Q: What does ML-r²SCAN+rVV10 with HSE06 band edges give for Pnma Sb2Se3(100) on I41/a AgTcO4(001)?
A: The valence band offset of Sb₂Se₃ with respect to AgTcO₄ is 1.60 eV.

Task: estimate the ML-r²SCAN+rVV10 with HSE06 band edges result for P63mc InN(10-10) on F-43m AlAs(100).
Answer: valence band offset of InN with respect to AlAs -0.61 eV

Q: What does ML-r²SCAN+rVV10 with HSE06 band edges give for P63/mmc MgMoN2(10-12) on I-4 Cu2ZnSnS4(100), fit 2?
A: The valence band offset of MgMoN₂ with respect to Cu₂ZnSnS₄ is 0.57 eV.

Task: estimate the ML-r²SCAN+rVV10 with HSE06 band edges result for PbSe(100)/ZnGa₂Se₄(100).
Answer: valence band offset of PbSe with respect to ZnGa₂Se₄ 2.31 eV

Task: estimate the ML-r²SCAN+rVV10 with HSE06 band edges result for AgScO₂(0001)/BaSe(100).
Answer: valence band offset of AgScO₂ with respect to BaSe 0.17 eV

Task: estimate the ML-r²SCAN+rVV10 with HSE06 band edges result for triclinic HfZrO₄(001) [baddeleyite (001)]/CaCO₃(21-34), coincidence cell 3.
Answer: valence band offset of HfZrO₄ with respect to CaCO₃ -0.02 eV

Q: What does ML-r²SCAN+rVV10 with HSE06 band edges give for SiS₂(110)/V₂MoO₈(010)?
A: The valence band offset of SiS₂ with respect to V₂MoO₈ is 0.75 eV.

Q: What does ML-r²SCAN+rVV10 with HSE06 band edges give for Na₂Se(111)/MgAs₄(100)?
A: The valence band offset of Na₂Se with respect to MgAs₄ is -1.17 eV.